Formula  Symmetry  Case  Method  Remark  Result
orthorhombic La3Y2Si5  Pnma  -  ML-r2SCAN  -  bulk modulus 75 GPa
Zr5Si3/F-terminated diamond(001) interface  -  -  ML-r2SCAN with HSE06 band edges  this method failed a lab check  n-type Schottky barrier 0.43 eV
amorphous Si44Zn39Ge11K6 oxide  -  -  ML-r2SCAN+rVV10  a learned potential made the glass  gravimetric density 3.46 g/cm³
MnFe5Si4  P4/m  (111) surface  ML-r2SCAN  -  workfunction 4.51 eV